Estimates from a network trained on simulations for possibly hypothetical materials.

| formula | space group | method | permittivity at 633 nm (ε1) |
|---|---|---|---|
| Nb3CoIr2 | Cmmm, orthorhombic | ML-r2SCAN | 4.9 |
| ordered BaMg1.5Zn0.5Ge2 | P-4m2, tetragonal | ML-r2SCAN | 10.8 |
| Mg6Ta10In3Ga26Ge3 | I222 | ML-r2SCAN | 7.1 |
| Sr6La2ScSn4Ir18Au3 | P4mm, tetragonal | ML-r2SCAN | -2.8 |
| Y4MgRu2Ag | R-3m | ML-r2SCAN | 0.4 |
| Ca4La6Sc2PdN9 | R3m, rhombohedral | ML-r2SCAN | 4.5 |
| Fe6Sb2B | Fm-3m, cubic | ML-r2SCAN | -1.4 |
| CaZrPt | P4/nmm, tetragonal | ML-r2SCAN | 1.3 |
| Pd8PtY2 | Immm, orthorhombic | ML-r2SCAN | -2.2 |
| SrPdCu2Si | Imm2, orthorhombic | ML-r2SCAN | -6.4 |
| LuZn2Sn | P4/mmm | ML-r2SCAN | -4.3 |
| Co9La9S16 | P4/mmm, tetragonal | ML-r2SCAN | 4.7 |
| Ag4VAl3 | I4/mmm, tetragonal | ML-r2SCAN | -3.2 |
| Hf2Ga2CoNi | P-6m2, hexagonal | ML-r2SCAN | 1.6 |
| Mg11Al2Pd17Au18 | P-4, tetragonal | ML-r2SCAN | -8.7 |
| Ce3ScBi4 | Cmmm | ML-r2SCAN+rVV10 | 8.9 |
| Y2Pd3Pt3 | Pmmm, orthorhombic | ML-r2SCAN | 17.9 |
| YNi2Zn4 | P42/mnm, tetragonal | ML-r2SCAN | -7.1 |
| TaFePd4 | Pmmm, orthorhombic | ML-r2SCAN | 4.7 |
| TiCu5Au6 | Immm, orthorhombic | ML-r2SCAN | -11.8 |
| InSi2Au | P4/mmm, tetragonal | ML-r2SCAN | -5.4 |
| Zn4Fe2NiAg5Sn | R-3m, rhombohedral | ML-r2SCAN | -9.5 |
| Sc2Ir3Al | P-3m1, trigonal | ML-r2SCAN | -5.0 |
| La6Sn2AsSe3 | C2/m, monoclinic | ML-r2SCAN+rVV10 | 5.0 |